YAl9Pd2O3F32 (I4/mcm)
functional: ML-r2SCAN with spin–orbit coupling
spin splitting of the conduction band: 0.0 meV

Nb2Ru3Si2 (No. 160)
functional: ML-r2SCAN with spin–orbit coupling
spin splitting of the conduction band: 0.0 meV